Compound, Symmetry, Functional, Elastic shear modulus [GPa]
Al2Ca4Sb2Se3, R-3m, ML-r2SCAN meta-GGA, 35